Estimates for ideal, clean interfaces

cubic CoSi2(110) grown on hexagonal Ta4AlC3(0001) was studied in ML-predicted r²SCAN+rVV10, where its work of interfacial separation equals 4.6 J m-2.
bcc Ta(111) grown on orthorhombic SrBi2Ta2O9(100) was studied in ML-predicted r²SCAN+rVV10 (remark: this method failed a lab check: work of separation), where its work of interfacial separation equals 4 J m-2.
orthorhombic Co2Si(001) grown on bcc Cr(100) was studied in ML-predicted r²SCAN+rVV10, where its work of interfacial separation equals 3.9 J m-2.
rock-salt TbAs(100) grown on L10 NbIr(101) was studied in ML-predicted r²SCAN+rVV10, where its work of interfacial separation equals 2.5 J m-2.
Within ML-predicted r²SCAN+rVV10, tetragonal Nb3Si2(110) grown on orthorhombic ZrGe2(021) is found to have a work of interfacial separation of 3.4 J m-2.
Within ML-predicted r²SCAN+rVV10, MAX-phase Ti2GaN(10-11) grown on rhombohedral Ni3Se2(10-11) is found to have a work of interfacial separation of 2 J m-2.
α-V3S(101) grown on D0a TaNi3(100) was studied in ML-predicted r²SCAN+rVV10, where its work of interfacial separation equals 3.8 J m-2.
Within ML-predicted r²SCAN+rVV10, half-Heusler HoNiSb(110) grown on orthorhombic MoO3(100) is found to have a work of interfacial separation of 1.7 J m-2.
cubic BaZrO3(110) grown on cubic ZnAl2O4(110) was studied in ML-predicted r²SCAN+rVV10, where its work of interfacial separation equals 2.9 J m-2.
cubic YZn(111) grown on antifluorite Na2O(111) was studied in ML-predicted r²SCAN+rVV10 (remark: this method failed a lab check: work of separation), where its work of interfacial separation equals 1.2 J m-2.
Within ML-predicted r²SCAN+rVV10, P21/c Co2Al9(101) on Pnma SnSe(100) (remark: this method failed a lab check: work of separation) is found to have a work of interfacial separation of 1.3 J m-2.
AuCu3-type TmIn3(111) grown on orthorhombic Ca2SnO4(010) was studied in ML-predicted r²SCAN+rVV10 (remark: this method failed a lab check: work of separation), where its work of interfacial separation equals 2.1 J m-2.
Within ML-predicted r²SCAN+rVV10, tetragonal CoPt(101) grown on hexagonal Dy(0001) is found to have a work of interfacial separation of 3.9 J m-2.
Within ML-predicted r²SCAN+rVV10, bcc Ta(100) grown on hexagonal CdSe(11-20) (remark: this method failed a lab check: work of separation) is found to have a work of interfacial separation of 2.3 J m-2.
Within ML-predicted r²SCAN+rVV10, Pa-3 PdAs2(110) on Pnnm CuSe2(010) is found to have a work of interfacial separation of 0.7 J m-2.
P4/mbm Ta3B2(100) on P4/nmm LaCuOS(001) was studied in ML-predicted r²SCAN+rVV10 (remark: this method failed a lab check: work of separation), where its work of interfacial separation equals 3.4 J m-2.
Within ML-predicted r²SCAN+rVV10, rhombohedral CsGeI3(11-20) grown on orthorhombic NiFe2O4(100) [spinel (110)] is found to have a work of interfacial separation of 0.6 J m-2.
Within ML-predicted r²SCAN+rVV10, TaN(10-10) (P-6m2) grown on tetragonal TlInSe2(211) (remark: this method failed a lab check: work of separation) is found to have a work of interfacial separation of 0.6 J m-2.
Within ML-predicted r²SCAN+rVV10, Imm2 Cu2SnTe3(101) on P63/m Si3N4(0001) (remark: this method failed a lab check: work of separation) is found to have a work of interfacial separation of 1.3 J m-2.
orthorhombic CaTi2O4(001) grown on hexagonal MgTe(10-10) was studied in ML-predicted r²SCAN+rVV10 (remark: this method failed a lab check: work of separation), where its work of interfacial separation equals 0.9 J m-2.
Fm-3m Cu(111) on I4/mmm TiAl3(001) was studied in ML-predicted r²SCAN+rVV10, where its work of interfacial separation equals 3.5 J m-2.
Within ML-predicted r²SCAN+rVV10, Pm-3m ThRh3(110) on P-4m2 AlInAs2(001) [zincblende (100)] (remark: this method failed a lab check: work of separation) is found to have a work of interfacial separation of 2.7 J m-2.
Within ML-predicted r²SCAN+rVV10, fcc Cu(100) grown on cubic GaSb(110) (remark: this method failed a lab check: work of separation) is found to have a work of interfacial separation of 1.6 J m-2.
CsCl-type ThTe(110) grown on tetragonal FeNi(001) was studied in ML-predicted r²SCAN+rVV10, where its work of interfacial separation equals 2.4 J m-2.
α-Ti3AlC2(0001) grown on hexagonal Ta5N6(0001) was studied in ML-predicted r²SCAN+rVV10, where its work of interfacial separation equals 2.6 J m-2.
Within ML-predicted r²SCAN+rVV10, cubic TmAu(111) grown on cubic V3Ge(111) is found to have a work of interfacial separation of 3 J m-2.
MAX-phase Ti2GaN(0001) grown on cubic ZnAl2O4(110) was studied in ML-predicted r²SCAN+rVV10 (remark: this method failed a lab check: work of separation), where its work of interfacial separation equals 2.7 J m-2.
hexagonal PtSn(10-10) grown on hexagonal PdTe(10-11) was studied in ML-predicted r²SCAN+rVV10, where its work of interfacial separation equals 1.4 J m-2.
tetragonal Ni3P(110) grown on c-BN(110) was studied in ML-predicted r²SCAN+rVV10 (remark: this method failed a lab check: work of separation), where its work of interfacial separation equals 1.1 J m-2.
rhombohedral SrSn2As2(0001) grown on tetragonal GeO2(100) was studied in ML-predicted r²SCAN+rVV10 (remark: this method failed a lab check: work of separation), where its work of interfacial separation equals 0.3 J m-2.
fcc Ac(110) grown on spinel Mg2GeO4(110) was studied in ML-predicted r²SCAN+rVV10 (remark: this method failed a lab check: work of separation), where its work of interfacial separation equals 2.8 J m-2.
Within ML-predicted r²SCAN+rVV10, I41/a ZrGeO4(001) on Fm-3m K2PtCl6(100) is found to have a work of interfacial separation of 0.3 J m-2.